# Learned estimates of DFT results

Q: What does ML-r²SCAN+rVV10 give for AlGaAs2 (100) [P-4m2] [zincblende (110)] deposited on GeSb2Se4 (0001) [R-3m] (remark: this method failed a lab check)?
A: The work of separation is 0.28 J m-2.